Machine-learning estimates, not calculations

Formula  Symmetry  Case  Method  Remark  Result
Si  -  Pt_Si–Cu_i complex  ML-predicted DFT-HSE06  shallow levels aren't counted  transition level above valence band (+1/0) 0.47 eV
alpha-SnO  P4/nmm  Na on Sn's site next to Ta on Sn's site  estimated DFT-HSE06  -  binding energy (positive if they attract) (Fermi level at the conduction band's bottom) 0.31 eV
wurtzite BeO  #186  Cr_i diffusion, neutral  ML-predicted DFT-r2SCAN  -  migration barrier 1.14 eV
CdTe  -  C_i diffusion, +2 charge state  ML-predicted DFT-r2SCAN  -  migration barrier 0.79 eV
Ge  -  Bi_Ge–I_Ge complex  ML-estimated DFT-HSE06  shallow levels aren't counted  transition level above valence band (+1/0) 0.55 eV
α-Al2O3  R-3c  K on Al's site next to interstitial O  ML-predicted DFT-HSE06  -  binding energy (positive if they attract) (K_Al(0) + O_i(0) → K_Al–O_i(0)) 1.89 eV
3C-SiC  #216  As_i diffusion, -1 charge state  ML-estimated DFT-r2SCAN  -  migration barrier 1.74 eV
HfZrO4  Pc  Na on Hf's site next to Y on Hf's site, an ordered alloy  ML-predicted DFT-HSE06  shallow levels aren't counted  transition level above valence band (-2/-4) 1.78 eV
rhombohedral TaLiO3  #161  Y_i diffusion, +1 charge state  ML-DFT-HSE06  -  migration barrier 1.48 eV
2H-MoS2  -  Al_Mo–Al_Mo complex  ML-estimated DFT-HSE06  -  binding energy (positive if they attract) (between neutral defects) 0.24 eV
ZnGaInO4  #10  Be_Ga–Zr_In complex, ordered alloy  estimated DFT-HSE06  -  binding energy (positive if they attract) (Be_Ga(0) + Zr_In(+1) → Be_Ga–Zr_In(+1)) 0.08 eV
GaN  -  Ba_Ga–N_i complex  ML-DFT-HSE06  shallow levels aren't counted  transition level above valence band (+1/0) 1.26 eV
monoclinic ZrO2  P21/c  Ge on Zr's site next to Te on O's site  ML-DFT-HSE06  -  binding energy (positive if they attract) (Fermi level at the host's own trapped hole's level) 1.19 eV
rutile GeO2  P42/mnm  Al on Ge's site next to Zn on Ge's site  estimated DFT-HSE06  shallow levels aren't counted  transition level above valence band (+1/0) 0.15 eV
bixbyite In2O3  -  C_In–v_O complex  ML-predicted DFT-HSE06  shallow levels aren't counted  transition level below conduction band (+3/+1) 0.23 eV
zinc-blende SiGe  F-43m  vacancy of Si next to interstitial Mn, an ordered alloy  estimated DFT-HSE06  shallow levels aren't counted  transition level below conduction band (-1/-2) 0.1 eV
A-La2O3  -  In_La–O_i complex  ML-estimated DFT-HSE06  shallow levels aren't counted  transition level below conduction band (+2/0) 4.4 eV
ZnO  -  N_O–Y_Zn complex  ML-DFT-HSE06  -  binding energy (positive if they attract) (N_O(0) + Y_Zn(+1) → N_O–Y_Zn(+1)) 0.1 eV
h-BN  P63/mmc  B on N's site next to Ge on B's site  surrogate DFT-HSE06  -  binding energy (positive if they attract) (B_N(-1) + Ge_B(+1) → B_N–Ge_B(0)) 2.72 eV
ZnTe  -  S_i diffusion, neutral  ML-DFT-HSE06  -  migration barrier 0.67 eV
AlN  -  Zn_Al–Zn_Al complex  ML-DFT-HSE06  -  binding energy (positive if they attract) (Zn_Al(-1) + Zn_Al(-1) → Zn_Al–Zn_Al(-2)) -0.6 eV
cubic Y2O3  -  Cl_O–Mo_Y complex  estimated DFT-HSE06  -  binding energy (positive if they attract) (Cl_O(+1) + Mo_Y(-1) → Cl_O–Mo_Y(0)) 1.32 eV
rhombohedral perovskite AlLaO3  -  Ga_Al–v_O complex  ML-predicted DFT-HSE06  -  binding energy (positive if they attract) (between neutral defects) 0.74 eV
HfSiO4  I41/amd  Se migration by the interstitial mechanism, zircon-type, charge -2  surrogate DFT-HSE06  -  migration barrier 0.54 eV